Machine-learning estimates, not calculations

ML-HSE06 hybrid DFT predicts that a defect pair of Hf-site P and O-site Se in HfO2 (No. 29) has a binding energy (positive if they attract) (Fermi level at mid-gap) of 1.59 eV.